Approximate values from a learned model for known or invented materials:

Task: estimate the ML-r2SCAN meta-GGA result for FeZnSb (Cmmm, orthorhombic).
Answer: room-temperature resistivity 51 μΩ·cm

Q: What does ML-r2SCAN+rVV10 give for Ba2Na2MgSc4Te10 (P21, monoclinic) (at 300 K)?
A: The κ_lat without phonon-isotope scattering is 0.91 W m⁻¹ K⁻¹.

Q: What does ML-r2SCAN+rVV10 with HSE06 band edges give for rock-salt MgO(100) with a rhombohedral B6As(01-12) overlayer?
A: The ΔE_v (B6As relative to MgO) is 0.59 eV.

Task: estimate the ML-r2SCAN meta-GGA result for a crystalline Hf3ZrC4 gate on a-Al2O3, with 4.5 interfacial O atoms per nm² (remark: a learned potential made the glass; this method failed a lab check).
Answer: effective work function of the metal on the dielectric 3.66 eV